Surrogate-model predictions

Q: What does surrogate r2SCAN+rVV10 give for a Pm-3m SrMg (111)/Pm-3m LaZn (110) junction?
A: The interfacial work of separation is 1.4 J m-2.

Q: What does surrogate r2SCAN+rVV10 give for a P-6m2 WC (10-10)/R-3m LiRhO2 (10-14) junction (remark: this method failed a lab check: work of separation)?
A: The interfacial work of separation is 2.9 J m-2.

Q: What does surrogate r2SCAN+rVV10 give for the Si3N4 (10−10) (α-silicon nitride structure)–AgMg (110) interface (remark: this method failed its lab check)?
A: The interfacial work of separation is 2.2 J m-2.

Q: What does surrogate r2SCAN+rVV10 give for an I4_1md NbP (101)/Pbcn Rh2S3 (010) junction (remark: this method failed a lab check: work of separation)?
A: The interfacial work of separation is 2.9 J m-2.